Estimates, from a fitted model

For each compound: ML-estimated c-axis lattice constant [Å]; ML-estimated Debye temperature θ_D [K]; ML-estimated average atomic volume [Å³/atom]; ML-estimated formation enthalpy [eV/atom]
KZn0.02Cd3.98P3 (R-3m) = 19.06 225 24.3 -0.30
MgH0.6F1.4 (P42/mnm) = 4.730 663 10.14 -2.86
CrZnSr2O6 (I4/m) = 7.96 380 12.19 -2.44
Tm2Ca3O5Cl2 (I4/mmm) = 18.64 370 16.44 -3.48
SiGa2Zn2 (P63/mmc) = 10.11 315 17.55 -0.05
Al4Ti2Dy (I4/mmm) = 6.54 469 17.99 -0.47
Cu3ZnBrClO6 (P63/mmc) = 11.10 256 15.48 -0.73
SbCr3N (I4/mcm) = 8.38 392 12.80 -0.25
KNiAs (P63/mmc) = 10.36 225 23.7 -0.41
Fe3GaS2 (P63/mmc) = 8.75 343 14.35 -0.47
GaCeC (P-62m) = 6.86 321 18.22 -0.56
Mn4Te3O (P4/nmm) = 9.63 181 24.0 -0.80
Co2Yb3 (P4/mbm) = 7.05 162 23.1 -0.14
BiInTeO6 (P312) = 5.37 363 13.70 -1.44
NiDy5Ge2 (P4/nnc) = 6.16 238 24.1 -0.74
CuFeHoSrO5 (P4mm) = 7.66 412 12.15 -2.50
K6PdS4 (P63mc) = 8.59 238 28.7 -1.19
EuTe2PO8 (I41/amd) = 9.51 317 14.02 -2.13
PbPt2Pr2 (P4/mbm) = 3.735 188 23.9 -0.99
Ir4MnLi2O12 (P4/nbm) = 7.16 396 10.34 -1.22
Y0.83Lu0.17MnO3 (P63cm) = 11.50 503 12.43 -3.03
Ni2SrSb2 (I4/mmm) = 10.70 230 20.9 -0.57
Nd2Ni1.78Si0.6B0.4 (P4/mbm) = 5.45 254 19.23 -0.50
Al3RhTb10 (P63/mmc) = 8.09 212 26.9 -0.39